Estimated by a model fitted to DFT

HfO2 (space group Pca21), Sc on Hf's site next to interstitial Na
functional: surrogate HSE06
binding energy ((Sc_Hf-Na_i) (q = 0) from Sc_Hf (q = -1) + Na_i (q = +1), energy cost of separating the pair): 0.45 eV

elemental silicon (Si), Cr interstitial paired with a N interstitial
functional: surrogate HSE06
binding energy (Fermi level in the middle of the gap, energy cost of separating the pair): 1.6 eV

zinc monoxide (ZnO), Ag atom occupying a Zn lattice site paired with a Zn-site vacancy
functional: surrogate HSE06
binding energy (Fermi level at the conduction band minimum, energy cost of separating the pair): -0.77 eV

α-aluminum(III) oxide (space group R-3c), C atom occupying an Al lattice site paired with a Fe interstitial
functional: estimated HSE06
binding energy ((C_Al-Fe_i) (q = +2) from C_Al (q = +1) + Fe_i (q = +1), energy cost of separating the pair): 1.26 eV